Rough figures, taken from calculations and perturbed at random

According to approximate HSE06, the Sr_Hf-Ta_Hf complex in HfZrO₄ (space group Pc) (ordered alloy phase) (remark: some electrons of Sr_Hf–Ta_Hf(-5) may be the host's own; Sr_Hf–Ta_Hf(-5) may not be converged; Sr_Hf–Ta_Hf(-6) can rearrange into a lower defect; some electrons of Sr_Hf–Ta_Hf(-6) may be the host's own; Sr_Hf–Ta_Hf(-6) may not be converged) has a (5-/6-) charge transition level above the VBM of 5.54 eV.
According to approximate HSE06, Mn migration by the interstitial mechanism in HfO2 (space group P21/c) (monoclinic, charge +3, unpaired electrons: 4) has a migration barrier within the (1 0 0) plane of 2.6 eV.
According to approximate HSE06, the Ga_Si-P_C complex in 4H-SiC has a binding energy (neutral pair from neutral constituents, positive means attraction) of 3.59 eV.
At the approximate HSE06 level, an Ag_Si center in Si shows a (0/1-) charge transition level below the CBM of 0.69 eV.
According to approximate HSE06, F on O's site next to Y on Al's site in α-Al2O3 (space group R-3c) has a binding energy ((F_O-Y_Al)¹⁺ formed from F_O¹⁺ + Y_Al⁰, positive means attraction) of 0.41 eV.
According to approximate HSE06, the Fᵢ-Fᵢ complex in GaN has a (1-/2-) charge transition level above the VBM of 2.15 eV.
At the approximate HSE06 level, the N_O-S_O complex in monoclinic Ga₂O₃ (remark: N_O–S_O(+5) may not be converged; the host may rearrange around N_O–S_O(+5); S_O(+4) may not be converged; the host may rearrange around S_O(+4)) shows a binding energy (Fermi level at the host's own trapped hole's level, positive means attraction) of -1.49 eV.
According to approximate HSE06, the Si_N-Ti_Si complex in β-Si₃N₄ (remark: some electrons of Si_N–Ti_Si(-4) may be the host's own; Si_N–Ti_Si(-4) may not be converged) has a binding energy ((Si_N-Ti_Si)⁴⁻ formed from Si_N¹⁻ + Ti_Si²⁻ + e⁻, positive means attraction) of 0.19 eV.
According to approximate HSE06, As on Ga's site next to Ga on As's site in zinc-blende GaAs (space group F-43m) has a binding energy ((As_Ga-Ga_As)²⁻ formed from As_Ga⁰ + Ga_As²⁻, positive means attraction) of 1.58 eV.
At the approximate HSE06 level, O on N's site next to a vacancy of N in BN (space group F-43m) (remark: O_N–v_N can rearrange into a lower defect; v_N can rearrange into a lower defect) shows a binding energy ((O_N-Va_N)⁰ formed from O_N¹⁺ + Va_N¹⁻, positive means attraction) of 2.65 eV.
At the approximate HSE06 level, the Si_Hf-Va_Hf complex in zircon-type HfSiO₄ shows a (0/1-) charge transition level above the VBM of 0.92 eV.